La2RhAg2 (C2/m) by ML-r2SCAN meta-GGA → imaginary part of the interband dielectric function at 5 eV 5.84
C34H31NO2 (P1) by ML-r2SCAN+rVV10 → splitting of the top two valence bands 0.115 eV